SiCN glass (atomic ratio Si:C:N = 10:85:5, mass density 2.418 g cm⁻³)
functional: ML-r²SCAN+rVV10
remark: a learned potential made the glass
elastic modulus: 267 GPa